Values estimated by a neural network for real and hypothetical materials

- SrNi₆In₆ [Immm, orthorhombic]: ML-r2SCAN meta-GGA formation energy -0.2 eV per atom
- NbPt₃Si(001) [I4/mmm, tetragonal]: ML-r2SCAN meta-GGA surface energy 1.5 J/m²
- P-3m1 Sc2C(0001) on I-42d ZnGeP2(110): ML-r2SCAN+rVV10 with HSE06 band edges (remark: this method failed a lab check) electron barrier 0.9 eV
- LiTi₂CuO₄ [C2/m, monoclinic]: ML-r2SCAN+U bulk modulus 131 GPa
- amorphous Ga0.7Sn0.3O1.65 on GaN: ML-r2SCAN with hybrid band edges (remark: a learned potential made the glass; this method failed a lab check) electron barrier -0.5 eV
- Sr₃Ti₂MoO₉ [C2/m, monoclinic]: ML-r2SCAN+U shear modulus 106 GPa
- a-Te₀.₆₈Ge₀.₁₃Si₀.₁₂Fe₀.₀₇: ML-r2SCAN with HSE06's shift (remark: a learned potential made the glass; this method failed a lab check) predicted Tauc gap 0.8 eV
- VMn₂Ru [F4̄3m, cubic]: ML-r2SCAN meta-GGA formation energy -0.2 eV per atom
- Ni₂Cu₃Pd₃(011̄8) [R3̄m, rhombohedral]: ML-RPBE adsorption energy of C by RPBE 2.3 eV
- Cs3YF6 [C2/m]: ML-r2SCAN meta-GGA electronic permittivity by r2SCAN 2.1
- Td-WTe₂/single-layer MoSi₂N₄: ML-r2SCAN+rVV10 with HSE06 band edges (remark: this method failed a lab check) electron barrier 0.9 eV
- amorphous Ta85Nb15 oxide: ML-r2SCAN+rVV10 (remark: a learned potential made the glass) Young's modulus 88 GPa
- NaSr₂O(PO₄) [I4/mcm, tetragonal], (114)-oriented surface, from the bulk band edges: ML-HSE06 hybrid DFT ionization energy 4.1 eV
- ScSi contact to β-Ga₂O₃(100): ML-r2SCAN with HSE06 band edges (remark: this method failed a lab check) electron barrier 0.0 eV
- PtWO₂S₂ [P6̄m2, hexagonal]: ML-r2SCAN+rVV10 bulk modulus 70 GPa
- Sc16H2C7N7 [Fm-3m]: ML-r2SCAN meta-GGA phonon-limited resistivity at 300 K 37 μΩ cm